Surrogate-model predictions for known or invented materials:

With ML-r2SCAN, we obtain for Co4IrPt4 (Cmmm) a plasma energy ħω_p of 5.1 eV.
With ML-HSE06, we obtain for Fe3S2Cl2 (P21/c) an electronic contribution to the dielectric constant of 5.6.
Calculations on S and Sb on each other's sites in BaSnSb2S6 (R-3) (charge: 0) with ML-r2SCAN+rVV10 yield a formation energy of a pair of neighbouring anti-site defects of 2.2 eV.
With ML-r2SCAN, we obtain for Mg₃As₂ (Ia3̄) (remark: without LO-TO splitting) a highest-frequency Γ mode without LO–TO splitting of 321 cm^-1.
With ML-r2SCAN, we obtain for Ca₂YSbO₆ (P2₁/c) a shear modulus G of 82 GPa.
With ML-r2SCAN+rVV10, we obtain for Cs₃Ga₂F₆ (C2/c) a shear modulus G of 9 GPa.
With ML-r2SCAN+rVV10 with HSE06 band edges, we obtain for F4̄3m InP(111)A covered by Fm3̄m Co₂FeAl(100), coincidence cell 3 (remark: this method failed a lab check) a ΦBn of 0.5 eV.
Calculations on molybdenum containing dissolved oxygen at 600 kelvin with ML-r2SCAN yield a GB segregation free energy of -2.7 eV.
With ML-r2SCAN, we obtain for antiperovskite CoNi₃N(100) surface a surface energy σ of 1.8 J/m^2.
With an ML model of a dielectric-dependent hybrid + SOC, we obtain for the β-Al₀.₅In₀.₂₅Ga₁.₂₅O₃–β-(Al₀.₂₅Ga₀.₇₅)₂O₃ heterointerface, pseudomorphic on β-In₀.₂₅Ga₁.₇₅O₃(2̄01) (remark: this method failed a lab check) a VBO (first layer relative to the second layer) of 0.1 eV.
With ML-r2SCAN+U, we obtain for Sr₄Y₂LuCr₃O₁₃ (P4̄2₁m) (evaluated at temperature T = 300 K) an isotope-pure lattice thermal conductivity (LTC) of 3.2 W m-1 K-1.
With ML-r2SCAN, we obtain for Y₂CuTe₂S₂ (C222₁) an estimated band-gap energy of 0.0 eV.
With ML-HSE06, we obtain for CrCl (I4/mmm) an estimated band-gap energy of 0.2 eV.
Calculations on RhZn (Fd3̄m) with ML-r2SCAN, quasi-harmonic to first order yield an average linear CTE at 300 K (r2SCAN) of 11 ppm/K.
Calculations on Ca2GaBi3 (Pm-3n) with ML-r2SCAN+rVV10 yield an estimated band-gap energy of 0.0 eV.
Calculations on the Ta₃Mn–amorphous HfO₂ interface with ML-r2SCAN (remark: a learned potential made the glass; this method failed a lab check) yield a WF_eff of 3.8 eV.
Calculations on NPt₃Zn₂ (P4/mmm) with ML-r2SCAN yield a shear modulus G of 64 GPa.
Calculations on Ti₂Nb₁₂Al₇Co₁₇ (Fm3̄m) with ML-r2SCAN yield an estimated band-gap energy of 0.0 eV.
With ML-r2SCAN+rVV10, we obtain for Si₁₁H₁₃N₅O₅ (P1) a hole effective mass of 3.1 m_e.
With ML-r2SCAN with HSE06 band edges, we obtain for a gallium self-interstitial (Gaᵢ) in ScGaHfO₅ (P2/m) (under the most favorable growth conditions for the defect) (remark: further charges may be stable) a formation energy for EF in the middle of the band gap of 1.2 eV.
With ML-r2SCAN, we obtain for Ag as a dilute alloying solute in fcc Ge an E_sol relative to the pure solute element of 1.1 eV.
Calculations on the (100) surface of La2HfO5 (Cmcm) (from the bulk band edges) with ML-r2SCAN yield an ionization potential (IP) of 5.0 eV.
With ML-r2SCAN, we obtain for Sc(SeO3)(OH) (P21/c) a CBM effective mass of 4 m_e.
With ML-HSE06 + SOC, we obtain for the In₀.₆₂₅Al₀.₃₁₂₅Ga₀.₀₆₂₅P–InGaAs (75% In) heterointerface, pseudomorphic on InP(001) (remark: this method failed a lab check) a VBO (first layer relative to the second layer) of -0.5 eV.
Calculations on the SiGe (75% Ge)–SiGe (59.375% Ge) heterointerface, pseudomorphic on Si₀.₉₃₇₅Ge₀.₀₆₂₅(001) with ML-HSE06 + SOC (remark: this method failed a lab check) yield a VBO (first layer relative to the second layer) of 0.2 eV.
With ML-DD-RSH-CAM, we obtain for interstitial H in Sr6Pd5O15 (C2) (remark: further charges may be stable) an ε(+/0) − Ev of 2.1 eV.
Calculations on Mn₃Al(001) surface (Cmcm) with ML-RPBE yield an OH adsorption energy (RPBE) of -0.9 eV.
Calculations on ScCu₄Au (F4̄3m) with ML-r2SCAN yield a K0 of 147 GPa.
Calculations on AlAs₂ (P3̄m1) with ML-r2SCAN+D4 yield an estimated band-gap energy of 0.0 eV.
Calculations on MgTiZn₂(212) surface (P4/mmm) with ML-r2SCAN+rVV10 yield a surface energy σ of 1.7 J/m^2.
With ML-r2SCAN, we obtain for non-crystalline Zr₀.₄₇Y₀.₄₃Nb₀.₁Ox (remark: a learned potential made the glass) an ε(0) of 22.
With ML-r2SCAN+rVV10, we obtain for non-crystalline K₀.₇₂Si₀.₂₈Ox (remark: a learned potential made the glass) an energy of formation ΔEf of -2.4 eV atom⁻¹.